Surrogate-model predictions

Compound  Method  Remark  Work of separation (WoS) [J/m^2]
cubic Ca(110) on a trigonal CaCd2Sb2(0001) substrate  ML-estimated r2SCAN+rVV10  this method failed a lab check: work of separation  1.7
hexagonal Ti5Si3(0001) on a hexagonal Pt2B(0001) substrate  ML-estimated r2SCAN+rVV10  -  4.35
orthorhombic RuSb2(010) on a monoclinic LaNbO4(110) substrate  ML-estimated r2SCAN+rVV10  -  0.48
cubic ThP(100) on a cubic YP(100) substrate  ML-estimated r2SCAN+rVV10  -  2.05
tetragonal TaRu(101) on a cubic NaCl(100) substrate  ML-estimated r2SCAN+rVV10  this method failed a lab check: work of separation  0.48
Pnnm Pd2B(110) on P42/mnm Ti2N(110)  ML-estimated r2SCAN+rVV10  -  4.52
rhombohedral HgIn(01-12) on a cubic CaO(100) substrate  ML-estimated r2SCAN+rVV10  this method failed a lab check: work of separation  0.61
cubic Ni(110) on a rhombohedral Ni3C(10-14) substrate  ML-estimated r2SCAN+rVV10  -  4.2